ML estimates for possibly hypothetical materials (not calculations).

## hafnium triselenide [P21/m, No. 11]
ML-r²SCAN+rVV10 and r²SCAN results
electron Frohlich coupling: 0.5

## Y6Al3SbAs2O21 [Imma]
ML-r²SCAN + spin-orbit coupling results
conduction spin splitting coefficient α: 0.000 eV Å

## Pa3Ta6Al6Zn3Fe2 [P4/mmm, No. 123]
ML-r2SCAN meta-GGA results
colour CIELAB (L*): 80

## Ac2Ag2O2TeSe [P4mm]
ML-r2SCAN meta-GGA results
largest shear thickness coupling k2: 0 %